According to ML-r2SCAN, the neutral niobium vacancy (V_Nb) in YTi₂Nb₆Fe₂B₁₈ (I4̄m2, no. 119) (niobium-rich environment) has an energy of formation of 3.7 eV.